Na2Zr4CuGe2Bi9Pd7 [C2/c] was studied in ML-r²SCAN, where its B0 equals 76 GPa.

monoclinic intermetallic Sr2Ir2In3 [C2/m] was studied in ML-r²SCAN, where its shear elastic modulus equals 32.8 GPa.

Within ML-r²SCAN, amorphous O78Ta12Si8N2 (remark: a learned potential made the glass) is found to have a formation energy E_f of -2.78 eV per atom.

Interstitial F in Sr2AlO3F [P4/nmm] was studied in ML-r²SCAN with HSE06 band edges (remark: further charges may be stable), where its acceptor ionization energy (0/-1) equals 0.94 eV.